Throughout this document, values are a machine-learned model's estimates of what the named functional would produce, not calculations or measurements. Some random noise has been added.

Checked the estimated DFT (r2SCAN) interfacial dopant segregation energy for the Te_Si substitutional defect placed at the Y₂Au-on-Si (110) interface (remark: an idealized interface) and got -2.8 eV.
This section concerns a single Ag interstitial at the interface between RhSi and SiGe (110) (remark: an idealized interface), whose segregation energy (negative when the best interface site is more stable than a site inside the semiconductor) in estimated DFT (r2SCAN) is -2.5 eV.
Q: What is the estimated DFT (r2SCAN) work of separation (relaxed separated slabs minus the joined interface, per unit area, with the impurity on its preferred side) for the Ca (001)-on-ScB₂ (101̄1) (aluminium diboride type) interface carrying 1.88 ML of C (remark: not checked against measurements)? A: 1.8 J m⁻².
Note that the estimated DFT (r2SCAN) relaxed separation work for Bi (0001) on NiSi (111) (MnP type) with an amount of P equivalent to 0.86 ML trapped beneath the film (remark: not checked against measurements) is 0.3 J m⁻².
The estimated DFT (r2SCAN) interfacial segregation energy (energy at the preferred interface site, taking the semiconductor interior as zero) for Cu at an interstitial site at the interface that Si (001) forms with a-Nb₂O₅ (remark: an idealized interface; a learned potential made the glass) is -1.00 eV.
Note on the ZrSi (FeB type)/Si (110) heterointerface hosting one Ag atom in an interstitial position (remark: an idealized interface): interfacial dopant segregation energy with estimated DFT (r2SCAN) is -1.6 eV.
The estimated DFT (r2SCAN) functional places the segregation energy (negative when the best interface site is more stable than a site inside the semiconductor) for the Ni₃Ge/Ge (111) interface with one C atom in an interstitial position (remark: an idealized interface) at -2.92 eV.
The interfacial work of separation for RuO₂ (100) (rutile type) coated with Pt (111), with H at a coverage of 0.20 ML at the boundary (remark: not checked against measurements), according to estimated DFT (r2SCAN), is 0.9 J m⁻².
Here the segregation energy (energy change on moving the dopant from inside the semiconductor to its most stable interface site) for substitutional Se on the Si site located at the Si (110)/NbGe₂ (CrSi2 type) boundary (remark: an idealized interface) is given by estimated DFT (r2SCAN) as -2.89 eV.
